# A fitted model's guesses for known or invented materials (not calculations)

| compound | space group | theory | remark | result |
|---|---|---|---|---|
| Zr₅Co₄Al | P4/m, #83 | ML-r2SCAN | - | highest phonon frequency ω_max 302 cm⁻¹ |
| Rb₁₂UH₂Cl₁₄F | P1, #1 | ML-r2SCAN+rVV10 shifted to the HSE06 gap | - | birefringence at 589 nm 0.0096 |
| Ta₆VNi | Pm-3, #200 | ML-r2SCAN | - | Poisson ratio (ν) 0.312 |
| amorphous 34.3Sc₂O₃-54HfO₂-11.7Ta₂O₅ (mol%) | - | ML-r2SCAN+rVV10 | a learned potential made the glass | mean bond distance 2.087 angstrom |
| AgYPdS3 | Cm | ML-r2SCAN | - | valence-band separation E_v1 − E_v2 0.261 eV |
| CuCoSiO₄ | Imma, #74 | ML-r2SCAN | - | estimated volume deformation potential of the band gap a_V -1.55 eV |
| tetragonal PbTiO₃(100)/cubic ZrO₂(110) heterojunction | - | ML-r2SCAN+rVV10 with HSE06 band edges | - | E_c(PbTiO₃) - E_c(ZrO₂) -1.13 eV |
| Ca2Ti5N8 | Cc | ML-r2SCAN | - | reflectance in the transparent region below the gap 0.256 |